interface of Al0.9375In0.0625As with GaP0.3125As0.6875, (001) orientation, at the in-plane lattice constant of InP by ML-HSE06+SOC (remark: this method failed a lab check) => electron barrier from the first layer into the second -0.3 eV
interface of In0.125Ga0.875As0.1875Sb0.8125 with GaSb, (001) orientation, at the in-plane lattice constant of ZnTe by ML-HSE06+SOC (remark: this method failed a lab check) => electron barrier from the first layer into the second 0.3 eV
interface of InP with AlAs, (110) orientation, at the in-plane lattice constant of InP by ML-HSE06+SOC (remark: this method failed a lab check) => electron barrier from the first layer into the second 0.4 eV
interface of In0.3125Ga0.6875As0.75Sb0.25 with GaSb0.9375As0.0625, (110) orientation, at the in-plane lattice constant of InP by ML-HSE06+SOC (remark: this method failed a lab check) => electron barrier from the first layer into the second 0.5 eV